Estimates, from a fitted model

Table. ML-estimated band gap [eV].
Mo0.69O4Sb0.92V0.23 is 1.94
MnAlAsS is 1.85
Tl2Zn0.95Sn0.05I4 is 2.95
ZnB2Te4 is 1.88
CrGe0.4Si0.6Te3 is 0.34
Ba0.1Sr0.9H2 is 3.70
YMoO3 is 1.34
Sr3Zn5In2O11 (F-43m) is 3.05
Rb2Ge2Hg3Se8 is 2.02
Cs2Ca0.85Sr0.15F4 is 9.85
As4Cu2Te7 is 0.65
KZr2N3 is 2.25
Ba0.96Sr0.04CoTeF (P4/nmm) is 0.94
LaScMnO5 is 2.01
Cd4Ge0.95Si0.05S6Co0.005 is 2.53
Rb4ZnGe2Br10 is 3.08
CsYS2 is 3.89
NaB3P2S9.38Se0.62 (I41/a) is 3.16
Sn0.65Ca0.35Se is 1.03
Nd3AlSO5 is 3.89
Rh3SbO7 is 1.54
Tm0.2Ga0.8AgTe2 is 1.10
KEuSnS4 is 1.51
Gd2TiCuO6 is 1.95